Machine-learning estimates, not calculations

Crystal & Theory & Remark & Work of separation W$_{sep}$ [J/m2] \\
\hline
cubic PdAs$_{2}$(100) grown on hexagonal Ru$_{2}$B$_{3}$(10-11) & ML-predicted r2SCAN+rVV10 & - & 2.52 \\
rhombohedral Ni$_{3}$C(10-14) grown on cubic Ge(110) & ML-predicted r2SCAN+rVV10 & this method failed a lab check: work of separation & 3.79 \\